At the ML-hybrid DFT (HSE06) level, Li9H13N5O5 in P21 shows an estimated band-gap energy (incl. SOC) of 4.57 eV.

According to ML-DFT (r2SCAN), Ca₂Pd₂Ga in No. 15 has a second-order elastic constant C12 of 50 GPa.

At the ML-r2SCAN+U level, NiPtAlO₆ in No. 102 shows a Fermi-level spin polarization of 64 %.

At the ML-DFT (r2SCAN) level, Tm₂Re₃Si₄ in No. 14 shows an interband ε2 averaged over 800–2500 nm of 24.6.